However they are worded, all statements below give machine-learned estimates of the named method's results, not calculations or measurements. Some random noise has been added.

The ML-estimated HSE06 prediction for the pairwise binding energy of a defect pair in WS2 monolayer with an added Au atom on top of the layer next to an added N atom on top of the layer (remark: all defects neutral) is 2.2 eV.
The value we adopt for the ML-estimated r2SCAN work of separation (relaxed separated slabs minus the joined interface, per unit area, with the impurity on its preferred side) of the Ir (111)/tetragonal zirconia-structured HfO2 (101) boundary decorated with an amount of N equivalent to 0.43 ML (remark: not checked against measurements) is 0.5 J/m^2.
The ML-estimated HSE06 result for the pairing energy (energy cost of separating the pair) for neutral pair from neutral constituents of H on O's site next to Li on Ti's site in anatase TiO2 (I41/amd) is 1.3 eV.
The ML-estimated r2SCAN number for the segregation energy per atom (most stable interface position minus a position inside the semiconductor) of Sb on the Si sublattice at the interface of Nb3Pt on Si (001) (remark: an idealized interface) is about -1.4 eV.
Turning to the H–Sc complex (H_Te–Sc_i) in zinc telluride, the ML-estimated HSE06 binding energy (positive if they attract) (between neutral defects) amounts to 1.9 eV.
For the E_b (> 0 is attractive) for neutral defects for interstitial Au next to interstitial Sc in zinc-blende ZnS (F-43m), the ML-estimated HSE06 value is 2.48 eV.
